Learned estimates of DFT results for known or invented materials

With ML-r²SCAN, we obtain for AuGeAsS (R3m) (remark: without LO-TO splitting) a highest phonon wavenumber at q = 0 (without LO–TO splitting) of 370 cm^-1. With ML-HSE, we obtain for cobalt replacing calcium in orthorhombic CaZrSe3 (No. 62) (remark: further charges may be stable) an ε(+1/0) − E_v of 0.1 eV.